ML-r2SCAN+U gives Sc9Co4Rh3O24 (C222) (at 300 K) an isotopically pure lattice thermal conductivity of 14.3 W/(m K). ML-r²SCAN gives Cs11K6Hg3PoF33 (No. 57) (temperature: 300) a mean lattice thermal conductivity with one isotope of each element at 300 K by the Boltzmann equation in r2SCAN of 0.46 W/(m K). ML-r²SCAN gives BaF2 (No. 225) (T = 300 K) an isotopically pure lattice thermal conductivity of 7.8 W/(m K). ML-r²SCAN predicts that BaCa9Ga9P2N19 (No. 13) (T = 300 K) has an isotopically pure lattice thermal conductivity of 2.83 W/(m K). ML-r2SCAN+U predicts that LiVAs2O7 (No. 4) (T = 300 K) has an isotopically pure lattice thermal conductivity of 3.5 W/(m K). ML-r2SCAN+rVV10 gives CaSc2S4 (No. 10) (T = 300 K) an isotopically pure lattice thermal conductivity of 7.2 W/(m K). ML-r²SCAN gives Nb8CoB9SO34 (No. 8) (T = 300 K) an isotopically pure lattice thermal conductivity of 13.0 W/(m K). ML-r2SCAN+rVV10 predicts that RbDy2CuSe4 (No. 63) (T = 300 K) has an isotopically pure lattice thermal conductivity of 2.34 W/(m K). ML-r²SCAN gives Cu2ZnGeSe2S2 (C2) (at 300 K) an isotopically pure lattice thermal conductivity of 6.5 W/(m K). ML-r2SCAN+rVV10 predicts that SrGa2Te4 (No. 125) (temperature: 300) has a mean lattice thermal conductivity with one isotope of each element at 300 K by the Boltzmann equation in r2SCAN of 1.91 W/(m K). ML-r2SCAN+rVV10 predicts that CsAlTe2 (No. 12) (T = 300 K) has an isotopically pure lattice thermal conductivity of 0.62 W/(m K). ML-r²SCAN predicts that ScGa5As5P (No. 26) (T = 300 K) has an isotopically pure lattice thermal conductivity of 15.5 W/(m K). ML-r²SCAN predicts that Zn3Tl2Te6 (R3) has a mean lattice thermal conductivity with one isotope of each element at 300 K by the Boltzmann equation in r2SCAN of 0.95 W/(m K). ML-r²SCAN gives Sr3Mg3AsPN2 (P31c) a mean lattice thermal conductivity with one isotope of each element at 300 K by the Boltzmann equation in r2SCAN of 4.4 W/(m K). ML-r²SCAN predicts that La7PN4O7 (No. 11) has a mean lattice thermal conductivity with one isotope of each element at 300 K by the Boltzmann equation in r2SCAN of 2.16 W/(m K). ML-r²SCAN predicts that MgGe(BO3)2 (R-3) has a mean lattice thermal conductivity with one isotope of each element at 300 K by the Boltzmann equation in r2SCAN of 19.9 W/(m K).